ML-r²SCAN gives Cs3K3Ti3V4Pb3O22 [#2] an electron band mass of 8 m_e. ML-r²SCAN+rVV10 gives Sb(CO)6(BF4)2 [#2] an electron band mass of 10 m_e. ML-r²SCAN predicts that NaBa3As2H [#62] has an electron band mass of 0.9 m_e. ML-r²SCAN+rVV10 gives Ba14Mg4Zr7Te3S29 [Pc] an electron band mass of 0.9 m_e. ML-r²SCAN+rVV10 gives H2BOF3·H2O [P21/c] an electron band mass of 0.6 m_e. ML-r²SCAN gives Mg10Be12Al9Si7N33 [#195] an electron band mass of 0.5 m_e. ML-r²SCAN gives Cs3K2ReO6 [C2/m] an electron band mass of 1.1 m_e. ML-r²SCAN+rVV10 gives Ba2GeSe4 [Ama2] an electron band mass of 0.6 m_e. ML-r²SCAN predicts that Li4CrBaTe2O12 [#1] has an electron band mass of 22 m_e. ML-r²SCAN gives AgSiGaO4 [#110] an electron band mass of 0.5 m_e. ML-HSE06 with spin-orbit coupling where it matters, over all directions predicts that ZrTiZn4O8 [#12] has an electron band mass of 0.9 m_e. ML-r²SCAN predicts that Nb12MoO33 [P1] has an electron band mass of 1.0 m_e. ML-r²SCAN+rVV10 predicts that CsNaPaBr6 [P-31c] has an electron band mass of 39 m_e. ML-r²SCAN predicts that Be2Zn6InSe9 [Cmcm] has an electron band mass of 1.2 m_e. ML-r²SCAN+U predicts that Ti3NbO8 [#1] has an electron band mass of 3 m_e. ML-r²SCAN+rVV10 gives LuAgP2S6 [P-31c] an electron band mass of 1.5 m_e. ML-r²SCAN+rVV10 predicts that CsInO2 [#122] has an electron band mass of 0.4 m_e. ML-r²SCAN+U predicts that ZnNiAl4O8 [#216] has an electron band mass of 5 m_e. ML-r²SCAN+rVV10 predicts that Mg10(CN2)9Br2 [#164] has an electron band mass of 1.0 m_e. ML-r²SCAN+rVV10 gives C17H14SNO2 [#2] an electron band mass of 6 m_e. ML-r²SCAN+rVV10 gives TeF2 [#148] an electron band mass of 1.1 m_e. ML-r²SCAN+U+rVV10 gives nickel tungsten oxide (NiWO4) [#74] an electron band mass of 3 m_e. ML-r²SCAN+rVV10 predicts that InGaThBr6 [#163] has an electron band mass of 12 m_e. ML-r²SCAN+U+rVV10 gives RbTl2UI6 [R3] an electron band mass of 3 m_e.